Calculated results with some random noise added

Within approximate HSE06, the O_i-O_i pair in monoclinic HfO2 is found to have a location of ε(+2/+1) above the valence band edge of 1.05 eV.